the Pt3Zr2Si4 (101) surface (space group Cmce) was studied in ML-r2SCAN meta-GGA, where its work function equals 4.49 eV.